Predictions of a model fitted to DFT for real and hypothetical materials (not simulated directly).

- triclinic IrBi6O12 (space group P-1): ML-r²SCAN estimated minimum direct energy gap 0.60 eV
- BaSr7Ca8Sn8 (space group Fdd2): ML-GGA-PBEsol estimated minimum direct energy gap 0.34 eV